Surrogate-model predictions

Within ML-r2SCAN+rVV10, CaHBr(001)/LiCl(100) is found to have a separation work of 0.2 J m-2.

Mo3Ge(100)/Sc2O3(100) was studied in ML-r2SCAN+rVV10 (remark: this method failed a lab check: work of separation), where its separation work equals 1.9 J m-2.

Within ML-r2SCAN+rVV10, Pm-3m TaIr3(100) on R-3m SmSI(0001) (remark: this method failed a lab check: work of separation) is found to have a separation work of 0.9 J m-2.

Within ML-r2SCAN+rVV10, Ti(0001) on V-ended V3Si(111) (A15 structure) (remark: this method has passed no lab check, and failed one on pairs that react) is found to have an ideal work of separation (W_sep) of 4.4 J m-2.

Within ML-r2SCAN+rVV10, hexagonal CuAlO2(10-10)/KMgF3(100) is found to have a separation work of 0.5 J m-2.

PdSb2(111)/Ni3N(0001) was studied in ML-r2SCAN+rVV10, where its separation work equals 2.8 J m-2.

Within ML-r2SCAN+rVV10, W2C(101)/BeS(111)A (remark: this method failed a lab check: work of separation) is found to have a separation work of 2.4 J m-2.

the interface between Pt(111) and ScPO4(100) (zircon type) was studied in ML-r2SCAN+rVV10 (remark: this method failed a lab check: a work of adhesion's change between two substrates), where its ideal work of separation (W_sep) equals 0.7 J m-2.